Estimates for ideal, clean interfaces

Pmc21 AlInN2(100) [wurtzite (11-20)] on R-3m SrCN2(01-12) by ML-r2SCAN+rVV10 => W_sep 1 J/m^2
NdMg2 (111) (Fd-3m) grown on Ru (0001) (P63/mmc) by ML-r2SCAN+rVV10 => W_sep 3.5 J/m^2
BaO2H2 (001) (P21/c) grown on ZnS (111)B (F-43m) by ML-r2SCAN+rVV10 => W_sep 1 J/m^2
MgAg (110) (Pm-3m) grown on NiB (111) (Cmcm) by ML-r2SCAN+rVV10 => W_sep 2.3 J/m^2
Pnma IrSi(011) on P4/nmm PrOI(001) by ML-r2SCAN+rVV10 (remark: this method failed a lab check: work of separation) => W_sep 0.3 J/m^2
Mg (0001)/α-cristobalite-structured SiO2 (111) by ML-r2SCAN+rVV10 (remark: this method failed a lab check: a work of adhesion's change between two substrates) => W_sep 0.9 J/m^2
Rb2PtS2 (011) (Immm) grown on Pr2O2Te (101) (I4/mmm) by ML-r2SCAN+rVV10 => W_sep 0.6 J/m^2
HfS2 (0001) (P-3m1) grown on BaF2 (110) (Fm-3m) by ML-r2SCAN+rVV10 => W_sep 0.2 J/m^2
CuAl (10-1) (C2/m) grown on SrSi6N8 (010) (Imm2) by ML-r2SCAN+rVV10 (remark: this method failed a lab check: work of separation) => W_sep 2.3 J/m^2
PdGe (111) (Pnma) grown on Nb2Se3 (10-1) (P21/m) by ML-r2SCAN+rVV10 => W_sep 1.1 J/m^2
Cmcm YGe(010) on Cmcm BaZnOS(110) by ML-r2SCAN+rVV10 (remark: this method failed a lab check: work of separation) => W_sep 2 J/m^2
LiH (100) (Fm-3m) grown on VFeSb (100) (F-43m) by ML-r2SCAN+rVV10 => W_sep 1.3 J/m^2